Surrogate-model predictions

At the surrogate HSE06 hybrid DFT level, titanium replacing aluminum neighboring sodium replacing aluminum in alpha-Al₂O₃ (space group R3̄c) (remark: shallow levels aren't counted) shows a trap depth Ec − Et (-2/-3) of 0.84 eV. At the estimated HSE06 hybrid DFT level, As on C's site next to Si on C's site in 4H-SiC (space group P63mc) shows a complex binding energy for EF = Ev + Eg/2 (> 0 is attractive) of -0.07 eV. According to ML-HSE06 hybrid DFT, silicon replacing hafnium neighboring beryllium replacing hafnium in baddeleyite-type HfO₂ has a complex binding energy for Be_Hf⁰ + Si_Hf⁰ ⇌ (Be_Hf–Si_Hf)⁰ (> 0 is attractive) of 1.28 eV. According to ML-predicted HSE06 hybrid DFT, a fluorine interstitial defect neighboring a copper interstitial defect in Si-I (remark: shallow levels aren't counted) has a trap level Et − Ev (+2/0) of 0.27 eV. At the surrogate HSE06 hybrid DFT level, a nickel interstitial defect neighboring a substitutional tin impurity in cubic diamond (C) shows a complex binding energy for EF = Ev + Eg/2 (> 0 is attractive) of 0.55 eV. At the ML-estimated HSE06 hybrid DFT level, tungsten replacing aluminum neighboring titanium replacing aluminum in wurtzite AlN (space group P6₃mc) shows a complex binding energy for Ti_Al⁺¹ + W_Al⁺² ⇌ (Ti_Al–W_Al)⁺³ (> 0 is attractive) of -1 eV. According to surrogate r2SCAN meta-GGA, vacancy-mediated strontium diffusion on the zinc sublattice in ZnTe (space group F4̄3m) (zinc-blende, doubly negative) has a migration barrier of 1.76 eV. At the surrogate HSE06 hybrid DFT level, magnesium replacing zirconium neighboring copper replacing zirconium in HfZrO₄ (space group Pc) (alloy in an ordered configuration) (remark: shallow levels aren't counted) shows a trap depth Ec − Et (-4/-5) of 2.12 eV. According to surrogate HSE06 hybrid DFT, a chromium interstitial defect neighboring tantalum replacing zinc in zincite (ZnO) (remark: shallow levels aren't counted) has a trap depth Ec − Et (+5/+4) of 1.98 eV. At the surrogate HSE06 hybrid DFT level, a sodium interstitial defect neighboring tin replacing germanium in zinc-blende SiGe (space group F4̄3m) (alloy in an ordered configuration) shows a complex binding energy for p-type limit, EF = Ev (> 0 is attractive) of 0.11 eV. At the surrogate r2SCAN meta-GGA level, nitrogen hopping between interstitial positions in GeO₂ (space group P4₂/mnm) (rutile, triply positive) shows a migration barrier of 1.59 eV. At the surrogate HSE06 hybrid DFT level, rhenium replacing gallium neighboring carbon replacing gallium in α-GaN shows a complex binding energy for p-type limit, EF = Ev (> 0 is attractive) of -0.48 eV. At the ML-predicted HSE06 hybrid DFT level, lithium replacing gallium neighboring copper replacing gallium in zinc-blende GaAs (space group F4̄3m) shows a complex binding energy for Cu_Ga⁻¹ + Li_Ga⁻² ⇌ (Cu_Ga–Li_Ga)⁻³ (> 0 is attractive) of -0.38 eV. According to ML-predicted HSE06 hybrid DFT, a lithium interstitial defect neighboring carbon replacing oxygen in rock-salt MgO has a complex binding energy for C_O⁻¹ + Liᵢ⁺¹ ⇌ (C_O–Liᵢ)⁰ (> 0 is attractive) of 0.94 eV. At the estimated HSE06 hybrid DFT level, Te on O's site next to Zr on Ga's site in β-Ga2O3 (space group C2/m) (remark: shallow levels aren't counted) shows a trap level Et − Ev (+3/+1) of 1.32 eV. At the surrogate HSE06 hybrid DFT level, Li on Sn's site next to a vacancy of Sn in rutile SnO2 (space group P42/mnm) shows a complex binding energy for Li_Sn⁰ + v_Sn⁰ ⇌ (Li_Sn–v_Sn)⁰ (> 0 is attractive) of 2.18 eV. At the ML-estimated r2SCAN meta-GGA level, vanadium migration by the interstitial mechanism in WS2 (space group P63/mmc) (bulk 2H, charge +2) shows a migration barrier of 1.5 eV. According to surrogate HSE06 hybrid DFT, a fluorine interstitial defect neighboring copper replacing zirconium in monoclinic ZrO₂ (space group P2₁/c) (remark: shallow levels aren't counted) has a trap level Et − Ev (-3/-4) of 3.32 eV. At the ML-estimated HSE06 hybrid DFT level, an iron interstitial defect neighboring a selenium vacancy defect in 2H-WSe₂ shows a complex binding energy for n-type limit, EF = Ec (> 0 is attractive) of 1.59 eV. At the ML-predicted HSE06 hybrid DFT level, a vanadium interstitial defect neighboring tungsten replacing molybdenum in 2H-MoS₂ (space group P6₃/mmc) shows a complex binding energy for neutral defects (> 0 is attractive) of 0.06 eV. According to ML-predicted HSE06 hybrid DFT, magnesium replacing lanthanum neighboring gallium replacing lanthanum in rhombohedral LaAlO₃ has a complex binding energy for Ga_La⁺¹ + Mg_La⁺¹ ⇌ (Ga_La–Mg_La)⁺² (> 0 is attractive) of 0.55 eV. According to estimated HSE06 hybrid DFT, a potassium interstitial defect neighboring a hydrogen interstitial defect in alpha-quartz SiO₂ (space group P3₂21) (remark: shallow levels aren't counted) has a trap level Et − Ev (0/-2) of 7.69 eV. At the estimated r2SCAN meta-GGA level, barium hopping between interstitial positions in AlAs (space group F4̄3m) (zinc-blende, doubly positive) shows a migration barrier of 1.41 eV. According to estimated HSE06 hybrid DFT, Ga on O's site next to interstitial N in Cu2O (space group Pn-3m) (remark: shallow levels aren't counted) has a trap level Et − Ev (0/-1) of 1.99 eV. According to surrogate r2SCAN meta-GGA, vacancy-mediated nickel diffusion on the carbon sublattice in TaC (space group Fm3̄m) (rock-salt) has a migration barrier of 3.99 eV. According to ML-predicted HSE06 hybrid DFT, Mg on La's site next to Te on O's site in hexagonal La2O3 (space group P-3m1) has a complex binding energy for EF = Ev + Eg/2 (> 0 is attractive) of 1.11 eV. At the estimated HSE06 hybrid DFT level, a manganese interstitial defect neighboring a cobalt interstitial defect in alpha-SnO (space group P4/nmm) shows a complex binding energy for Coᵢ⁺¹ + Mnᵢ⁺¹ ⇌ (Coᵢ–Mnᵢ)⁺² (> 0 is attractive) of 0.18 eV. At the ML-predicted r2SCAN meta-GGA level, Br migration by the interstitial mechanism in YOF (space group R-3m) (rhombohedral, charge -1) shows a migration barrier of 1.24 eV. At the ML-estimated HSE06 hybrid DFT level, carbon hopping between interstitial positions in ZrSiO₄ (space group I4₁/amd) (zircon-type, doubly negative) shows a migration barrier of 1.31 eV. According to ML-predicted HSE06 hybrid DFT, Nb on In's site next to Ni on Ga's site in CuAu-I ordered InGaAs2 (space group P-4m2) (an ordered alloy) has a complex binding energy for neutral defects (> 0 is attractive) of 0.45 eV. According to surrogate HSE06 hybrid DFT, zinc on the indium site neighboring silver replacing gallium in InGaZnO₄ (space group P2/m) (alloy in an ordered configuration) (remark: shallow levels aren't counted) has a trap depth Ec − Et (-2/-3) of 1.03 eV. According to surrogate HSE06 hybrid DFT, a manganese interstitial defect neighboring iron replacing indium in bixbyite In₂O₃ has a complex binding energy for Fe_In⁰ + Mnᵢ⁺² ⇌ (Fe_In–Mnᵢ)⁺² (> 0 is attractive) of 0.98 eV.